# Output of a DFT surrogate for known or invented materials

| crystal | symmetry | method | TD [K] |
|---|---|---|---|
| monoclinic MoTaSc4 | C2/m | ML-r²SCAN | 336 |
| monoclinic Y21Sc3Mn16Sn32 | Pm | ML-r²SCAN | 288 |